Surrogate-model predictions

crystal	symmetry	system	method	remark	result
HfO2	Pca21	H interstitial directly beside the Be_Hf substitutional defect	surrogate HSE06	shallow levels aren't counted	location of ε(-1/-3) above the valence band edge 4.69 eV
beta-Si3N4	-	indium on the silicon site paired with oxygen on the nitrogen site	ML-HSE06	shallow levels aren't counted	position of the 0/-2 level above the VBM 4.57 eV
Hf0.5Zr0.5O2 in hafnia's polar orthorhombic form, with Hf and Zr in alternate (001) planes	-	Mg on Hf's site next to a vacancy of Zr	estimated HSE06	shallow levels aren't counted	ε(-3/-4) above the valence band maximum 2.1 eV
3C-SiC	-	one S atom in place of a host Si atom next to S at a site normally held by Si	surrogate HSE06	shallow levels aren't counted	+2/+1 ionization level above the VBM 1.83 eV
m-ZrO2	-	single Ge atom replacing Zr directly beside one In atom in place of a host Zr atom	estimated HSE06	shallow levels aren't counted	transition level for +1/0 relative to the VBM 0.53 eV
rutile SnO2	-	Ta on Sn's site next to interstitial Cr	surrogate HSE06	shallow levels aren't counted	transition level above valence band (+3/+2) 1.98 eV
bulk 2H-WSe2	-	S replacing a Se atom paired with an extra, interstitial Be atom	ML-estimated HSE06	shallow levels aren't counted	ε(+2/+1) referenced to the valence band edge 0.87 eV
c-Si	-	defect pair of a substitutional antimony dopant and a vanadium interstitial	ML-predicted DFT-HSE06	shallow levels aren't counted	(+/0) defect level above the top of the valence band 0.95 eV
bixbyite Y2O3	-	complex of Ga substituting for Y and the Zn_Y substitutional defect at nearest-neighbour separation	ML-estimated HSE06	shallow levels aren't counted	ε(+1/0) above the valence band maximum 1.05 eV
rock-salt MgO	-	complex of gallium at a magnesium site and interstitial nickel	ML-estimated HSE06	shallow levels aren't counted	+1/-1 ionization level above the VBM 5.5 eV
bromellite (BeO)	-	substitutional P on the O sublattice beside Cd at a Be site	estimated HSE06	shallow levels aren't counted	(-1/-3) level measured from the valence band maximum 8.92 eV
bixbyite In2O3	-	Nb at a site normally held by In paired with Cr at an interstitial site at nearest-neighbour distance	ML-predicted HSE06	shallow levels aren't counted	transition level above valence band (+3/+2) 1.6 eV
CuAu-I ordered InGaAs2	-	first-neighbour pair formed by K occupying one Ga site and substitutional Al on the In site, an ordered alloy	ML-HSE06	shallow levels aren't counted	E(-1/-2) − E_VBM 0.45 eV
zircon, ZrSiO4	-	complex of In in place of one Si atom and Ta at a Zr site	ML-predicted HSE06	shallow levels aren't counted	transition level above valence band (-1/-2) 6.07 eV
α-SnO	-	extra F atom between lattice sites and Li at a site normally held by Sn on neighbouring sites	surrogate HSE06	shallow levels aren't counted	ε(0/-1) referenced to the valence band edge 0.52 eV
2H-MoS2	P63/mmc	Zn_Mo-V_S complex	ML-predicted HSE06	shallow levels aren't counted	-2/-3 ionization level above the VBM 1.27 eV